Surrogate-model predictions

## alpha-Al2O3 (space group R-3c), Cl_O-Ga_O complex
ML-predicted HSE06 results
remark: shallow levels aren't counted
+1/0 level, VBM-referenced: 3.76 eV